Estimated by a model fitted to DFT

ML-r2SCAN+rVV10 predicts that Pm-3m ScF3(110) on Pm-3m BaSnO3(100) has an interface separation energy of 0.9 J m-2.

ML-r2SCAN+rVV10 gives R-3m KYS2(10-14) on P63mc BeO(10-10) an interface separation energy of 1.06 J m-2.

ML-r2SCAN+rVV10 gives P6/mmm TiB2(10-12) on Pa-3 RuSe2(100) (remark: this method failed a lab check: work of separation) an interface separation energy of 2.8 J m-2.

ML-r2SCAN+rVV10 gives tetragonal ZrS (001) on orthorhombic TiGe2 (001) an interface separation energy of 1.29 J m-2.

ML-r2SCAN+rVV10 gives MAX-phase Zr2InN (10-10) on cubic LaSn3 (100) an interface separation energy of 1.45 J m-2.

ML-r2SCAN+rVV10 predicts that hexagonal Hf3Al3C5 (0001) on delafossite PtCoO2 (01-12) has an interface separation energy of 3.47 J m-2.

ML-r2SCAN+rVV10 gives Fm-3m LaS(100) on Fm-3m YSb(100) an interface separation energy of 0.76 J m-2.

ML-r2SCAN+rVV10 gives face-centered cubic Pb (111) on half-Heusler ZrCoBi (110) (remark: this method failed a lab check: work of separation) an interface separation energy of 1.53 J m-2.

ML-r2SCAN+rVV10 predicts that hexagonal Pt2Si3 (0001) on trigonal Hf2N2S (0001) (remark: this method failed a lab check: work of separation) has an interface separation energy of 1.31 J m-2.

ML-r2SCAN+rVV10 gives Ca (001) deposited on SiC (10−10) (4H structure) (remark: this method failed its lab check) a work of interfacial separation per unit area of 2.67 J m-2.

ML-r2SCAN+rVV10 predicts that trigonal SnS2 (0001) on rhombohedral RbHoSe2 (0001) has an interface separation energy of 0.3 J m-2.

ML-r2SCAN+rVV10 predicts that orthorhombic WTe2 (001) on cubic Nb3Pt (111) has an interface separation energy of 2.16 J m-2.

ML-r2SCAN+rVV10 gives tetragonal Hf2Ge (101) on D03 LaMg3 (100) an interface separation energy of 2.16 J m-2.

ML-r2SCAN+rVV10 predicts that oP10-CrB4 (001) on tetragonal Ca4As2O (101) (remark: this method failed a lab check: work of separation) has an interface separation energy of 1.8 J m-2.

ML-r2SCAN+rVV10 gives trigonal CaCd2P2 (0001) on cubic BaF2 (111) an interface separation energy of 0.82 J m-2.

ML-r2SCAN+rVV10 gives hexagonal InGaO3 (11-20) on loellingite FeAs2 (101) an interface separation energy of 1.49 J m-2.

ML-r2SCAN+rVV10 gives tetragonal Mo2N (001) on cubic HoTl (100) an interface separation energy of 3.14 J m-2.

ML-r2SCAN+rVV10 gives hexagonal MgB2 (10-11) on β-Li3Sb (110) (remark: this method failed a lab check: work of separation) an interface separation energy of 1.14 J m-2.

ML-r2SCAN+rVV10 predicts that tetragonal BaS3 (101) on rhombohedral TlErS2 (0001) has an interface separation energy of 0.4 J m-2.

ML-r2SCAN+rVV10 gives cubic SrHg (111) on tetragonal Ta5Si3 (101) an interface separation energy of 2.08 J m-2.

ML-r2SCAN+rVV10 gives tetragonal MoO2 (100) on orthorhombic NiGe (001) an interface separation energy of 1.04 J m-2.

ML-r2SCAN+rVV10 predicts that orthorhombic Ru5Si3 (110) on zinc-blende AgI (110) (remark: this method failed a lab check: work of separation) has an interface separation energy of 1.39 J m-2.

ML-r2SCAN+rVV10 predicts that hexagonal Re (0001) on orthorhombic Nb3B4 (001) has an interface separation energy of 4.84 J m-2.

ML-r2SCAN+rVV10 gives Fm-3m Li3Sb(110) on I4/mmm Sr4P2O(001) an interface separation energy of 0.71 J m-2.